- K2Ca3(SeO3)4 (P-1): ML-r2SCAN meta-GGA minimum lattice thermal conductivity 0.85 W/(m K)
- Tm2SiTe5 (P21/c): ML-r2SCAN meta-GGA minimum lattice thermal conductivity 0.360 W/(m K)
- CuCoRhSe4 (P4122): ML-r2SCAN meta-GGA (remark: probably metallic, and in good metals electrons carry most of the heat) minimum lattice thermal conductivity 0.696 W/(m K)
- Sm2ErTc2O9 (P3): ML-r2SCAN meta-GGA minimum lattice thermal conductivity 1.28 W/(m K)
- Ge5AsTe4 (I4/m): ML-r2SCAN+rVV10 (remark: probably metallic, and in good metals electrons carry most of the heat) minimum lattice thermal conductivity 0.531 W/(m K)
- ZnGaInTe4 (I-4): ML-r2SCAN+rVV10 minimum lattice thermal conductivity 0.388 W/(m K)
- CuMn3Co8Se16 (R3m): ML-r2SCAN meta-GGA (remark: probably metallic, and in good metals electrons carry most of the heat) minimum lattice thermal conductivity 0.774 W/(m K)
- Ta2CrAl3 (R-3m): ML-r2SCAN meta-GGA (remark: probably metallic, and in good metals electrons carry most of the heat) minimum lattice thermal conductivity 1.20 W/(m K)
- Ca3Mg9In4Pd6O2 (P63mc): ML-r2SCAN meta-GGA (remark: probably metallic, and in good metals electrons carry most of the heat) minimum lattice thermal conductivity 0.768 W/(m K)
- Mn6ZnGe2 (P2/m): ML-r2SCAN meta-GGA (remark: probably metallic, and in good metals electrons carry most of the heat) minimum lattice thermal conductivity 0.93 W/(m K)
- SrAg3Al2 (C2/m): ML-r2SCAN meta-GGA (remark: probably metallic, and in good metals electrons carry most of the heat) minimum lattice thermal conductivity 0.607 W/(m K)
- Ca2ZrBeZn4In (P-1): ML-r2SCAN meta-GGA (remark: probably metallic, and in good metals electrons carry most of the heat) minimum lattice thermal conductivity 0.705 W/(m K)